| compound | symmetry | system | method | remark | result |
|---|---|---|---|---|---|
| Sr2RhTaO6 | I4/m | W on Ta's site | ML-r2SCAN with HSE06 band edges | further charges may be stable | E(+/0) - E_VBM 2.31 eV |
| monoclinic Na2(OH)I | No. 11 | - | ML-r2SCAN+rVV10 | - | shear modulus G 10.8 GPa |
| monoclinic La4YMn3Ge6Mo4C2 | No. 12 | - | ML-DFT (r2SCAN) | - | shear modulus G 61 GPa |
| ZrTc deposited on a-Al2O3 | - | - | ML-DFT (r2SCAN) | a learned potential made the glass; this method failed a lab check | EWF 3.73 eV |